Within ML-r2SCAN, Ni-H glass (29 at.% H, balance Ni, density 2.269 g/cm³) (remark: a learned potential made the glass) is found to have a static dielectric constant of 15.0. Within ML-r2SCAN, the V_Ni× defect in LiBaNi (space group I4̄, tetragonal) (μ_Ni at the Ni-rich limit) is found to have an E_form of -0.02 eV. the CoPt(001) [P4/mmm]/SiO₂(101) [P4₁2₁2] interface was studied in ML-r2SCAN+rVV10 (remark: this method failed a lab check), where its separation work equals 2.47 J m⁻². the interface of AlAsP (93.75% P) with InGaAs (43.75% In) on a (001) GaAs substrate was studied in ML-HSE06 + SOC (remark: this method failed a lab check), where its CBM of the second layer relative to the first layer equals -0.04 eV. Within ML-r2SCAN, the (0001) face of LaPdAuZn (space group R3m, rhombohedral) is found to have a WF of 2.59 eV. BiGa4S3 (space group I4/mmm) was studied in ML-r2SCAN+rVV10, where its estimated energy gap equals 0.00 eV. The (101̄4) face of Zr₂CB (space group R3̄m, rhombohedral) was studied in ML-r2SCAN+rVV10, where its WF equals 3.78 eV. Within ML-HSE06, the Cs_S defect in Cs₆Te₂S (space group P3̄1m, trigonal) (remark: further charges may be stable) is found to have an E(+/0) - E_VBM of 2.17 eV. Li₃Er₃Ga₄Te₆Se₁₀ (space group Pmma, orthorhombic) was studied in ML-r2SCAN, where its static εr equals 20.7. The (010) face of K₂ZnSnSe₃S (space group P1, triclinic) was studied in ML-r2SCAN, where its surface energy σ equals 0.22 J m⁻². Within ML-r2SCAN, an amorphous SiO₂/HfO₂ stack with an oxide layer whose cations are 50% cerium and 50% indium (remark: a learned potential made the glass; this method failed a lab check; the HfO2 is largely crystalline) is found to have a threshold voltage shift ΔVth of -0.341 V. lanthanum scandium oxide glass (La₀.₆₇Sc₀.₃₃O₁.₅) was studied in ML-r2SCAN+rVV10 (remark: a learned potential made the glass), where its modulus of elasticity equals 91 GPa.